Machine-learning estimates for possibly hypothetical materials.

With ML-PBEsol, we obtain for a neutral vacant selenium site (Va_Se) in Ca1 I1 Se6 Sr2 (space group Fm-3m, No. 225) (Se-rich limit) an energy of formation of -0.20 eV.
With ML-r²SCAN+rVV10, we obtain for Ag2 Se4 Sn3 (space group C2/m, No. 12) a m_h of 0.257 mₑ.